Estimates from a network trained on simulations for materials that may not exist (not simulated directly)

ML-r²SCAN+U, with HSE06's ε∞ gives Cs3CoSbRh2O8 (space group Fdd2) a static εr of 9.6.

ML-DFT-r2SCAN gives H₁₇C₁₅O₂ (space group P-1, no. 2) a static εr of 3.83.

ML-r²SCAN and HSE06 gives Ge₄La₂AsSbO₁₂ (space group C2/m, no. 12) a static εr of 14.2.

ML-DFT-r2SCAN predicts that ScTaO4 (space group I-4m2) has a static εr of 28.0.